Estimates, from a fitted model

For each compound: ML-estimated band gap [eV]; ML-estimated enthalpy of formation from the elements [eV atom⁻¹]; ML-estimated average volume per atom [Å^3]; ML-estimated bulk modulus [GPa]; ML-estimated Young's modulus [GPa]
BaLi2Ta2O7: 3.82, -3.03, 12.2, 110, 180
Y<sub>0.02</sub>Sc<sub>1.98</sub>O<sub>3</sub>: 6.03, -3.97, 11.9, 190, 230
Rb<sub>2</sub>Si<sub>3</sub>C<sub>3</sub>O<sub>9</sub>F<sub>2</sub>: 6.62, -2.37, 15.8, 25, 42
Ga<sub>0.2</sub>In<sub>0.8</sub>P: 1.62, -0.38, 24, 71, 90
Ni<sub>0.12</sub>Mg<sub>1.88</sub>GeO<sub>4</sub>: 5.18, -2.62, 10.5, 140, 200
Y<sub>0.15</sub>Eu<sub>0.85</sub>Pt<sub>3</sub>S<sub>4</sub>: 0.83, -0.93, 18.9, 120, 90
Sr3BiP0.25V2.75O12: 2.75, -2.74, 14.6, 75, 90
Pd<sub>0.9</sub>Pt<sub>0.1</sub>S<sub>2</sub>: 0.68, -0.28, 18.8, 44, 68
Mn<sub>0.9</sub>Cd<sub>0.1</sub>F<sub>2</sub> [P4<sub>2</sub>/mnm]: 8.29, -2.89, 13.2, 90, 78
SrTlPSe<sub>3.2</sub>S<sub>0.8</sub>: 2.22, -0.91, 28, 26, 31
PbSe<sub>0.6</sub>S<sub>0.4</sub>: 0.27, -0.50, 28, 52, 70
Ca0.82Cd0.18O: 4.79, -2.93, 13.7, 120, 170
RbSe<sub>0.75</sub>S<sub>0.25</sub>CN: 4.19, -0.41, 25, 14, 16
Rb<sub>4</sub>Si<sub>3</sub>Bi<sub>6</sub>O<sub>17</sub>: 3.28, -1.99, 16.3, 54, 80
Mo<sub>2</sub>CsCO<sub>8</sub>: 3.19, -1.93, 16.1, 28, 36
B2Se0.3S1.7O9: 5.96, -1.77, 11.3, 30, 72
Sr3Ga6Ag2Sn3Se19: 1.88, -0.88, 26, 34, 45
Ba<sub>0.5292</sub>Sr<sub>1.2348</sub>H<sub>2.529</sub>I: 3.09, -1.07, 22, 28, 47
HoHWO<sub>5</sub> [P2<sub>1</sub>/c]: 3.82, -2.60, 11.6, 100, 120
NaGa0.4In0.6Te2: 1.40, -0.70, 30, 22, 28
Ca<sub>2</sub>CdAs<sub>1.8</sub>S<sub>0.2</sub>: 1.41, -1.06, 25, 53, 75
Li<sub>0.59</sub>Ag<sub>1.41</sub>ZnSnS<sub>4</sub>: 2.11, -0.65, 22, 51, 51
NaInBr<sub>4</sub>O<sub>12</sub>: 4.82, -0.40, 15.5, 24, 36
SnS<sub>1.6</sub>Se<sub>0.4</sub>: 1.91, -0.52, 23, 32, 52
CdTmCsS<sub>3</sub>: 3.22, -1.67, 28, 30, 45
Y<sub>3</sub>Na<sub>5</sub>Cs<sub>6</sub>B<sub>2</sub>F<sub>26</sub>: 9.07, -3.52, 17.0, 33, 38
RbHS [I4/m]: 4.43, -0.90, 25, 15, 19
Bi<sub>2</sub>Ca<sub>3</sub>TeO<sub>9</sub>: 2.86, -2.16, 14.2, 100, 130
NaInTe<sub>0.8</sub>SeS<sub>0.2</sub>: 1.89, -0.85, 29, 26, 29
EuTb<sub>2</sub>S<sub>4</sub>: 1.71, -2.41, 23, 74, 90
Zn1.7Ba0.3SnSbO6.5: 3.49, -1.94, 12.1, 150, 170
ZnHo<sub>2</sub>S<sub>4</sub> [Pnma]: 2.93, -1.96, 24, 69, 79